In place of calculations or measurements, all entries below give a machine-learned model's estimate of what the named method would yield. Some random noise has been added.

For the centre in Hf0.5Zr0.5O2 in hafnia's polar orthorhombic form, with Hf and Zr in alternate (001) planes resulting from the capture of interstitial Co by the Zr monovacancy (remark: all defects neutral), the ML-predicted HSE06 binding energy is 8.99 eV.
The ML-predicted HSE06 functional places the binding energy (neutral pair relative to its separate neutral parts, positive if bound) for the nearest-neighbour configuration of Cu on the Y sublattice and the Pd interstitial in Y2O3 at about 5.9 eV.
ML-predicted HSE06 predicts the complex binding energy (sum of the two neutral formation energies minus that of the neutral pair) for the first-neighbour pair formed by Ba on the W sublattice and a single Fe atom replacing W in monolayer WSe2 to be about 1.0 eV.
The ML-predicted r2SCAN functional places the solute segregation energy (energy with the dopant at its preferred interface site less that with it in the semiconductor) for an interface between NiGe (MnP type) and SiGe(110) containing the Al_Si substitutional defect (remark: an idealized interface) at about -0.8 eV.
For the best-site segregation energy (interface minus semiconductor interior) of Fe at an interstitial site at the plane of contact between amorphous Ca0.8Ge0.2O1.2 and SiGe(001) (remark: an idealized interface; a learned potential made the glass), ML-predicted r2SCAN yields -0.2 eV.
In the case of one Nb atom in an interstitial position at the plane of contact between Gd3Si5 (AlB2 type with ordered vacancies) and SiGe(110) (remark: an idealized interface), the dopant segregation energy (positive if the dopant prefers the semiconductor interior to every interface site) from ML-predicted r2SCAN is -2.59 eV.
The neutral-pair binding energy that ML-predicted HSE06 assigns to the first-neighbour pair formed by Pd occupying one Ge site and substitutional La in Ge is about 1.96 eV.
Question: For Ru(0001) on baryte-type BaSO4(100) with an amount of N equivalent to 0.17 ML where the two meet (remark: this method failed a lab check: a work of adhesion's change between two substrates), what is the interfacial work of separation (both surfaces relaxed, impurity retained by the one that binds it more strongly) in ML-predicted r2SCAN+rVV10? Answer: 0.8 J/m2.
Checked the ML-predicted r2SCAN interface segregation energy (referenced to the dopant inside the semiconductor, negative if the best interface site attracts it) for the Pt interstitial at the interface of Si(110) with an overlayer of ScAl3 (Cu3Au type) (remark: an idealized interface) and got -2.53 eV.
Using ML-predicted r2SCAN, we find that the separation energy per unit area (after relaxation, impurity kept on the side that minimizes the energy) for the interface between Nb(110) and GaN(10-10) (wurtzite structure) containing C at 12.9 atoms per nm² (remark: not checked against measurements) is about 1.5 J/m².
We report the ML-predicted r2SCAN+rVV10 interfacial work of separation for the Rh(111)-on-monazite-type LaPO4(010) interface carrying 4.6e14 F atoms per square centimetre (remark: this method failed a lab check: a work of adhesion's change between two substrates) as 1.2 J/m2.
Within the ML-predicted r2SCAN approximation, the dopant segregation energy for substitutional Zn placed at the amorphous La2O3-on-Si(001) interface (remark: an idealized interface; a learned potential made the glass) takes the value about -0.4 eV.
The binding energy obtained with ML-predicted HSE06 for a single Bi atom replacing Ga paired with the Na interstitial at nearest-neighbour distance in InGaAs2 (P-4m2) (remark: all defects neutral) is 0.36 eV.
Q: What is the ML-predicted r2SCAN segregation energy (energy change on moving the dopant from inside the semiconductor to its most stable interface site) for F at an interstitial site at the interface of SiGe(001) with an overlayer of IrSi (MnP type) (remark: an idealized interface)? A: -0.9 eV.
